Estimates for ideal, clean interfaces

Q: What does surrogate r²SCAN+rVV10 give for a film of Pt₃Ge₂(100) (Pnma) on Ni₃C(11-23) (R-3c)?
A: The work of separation is 3.3 J/m².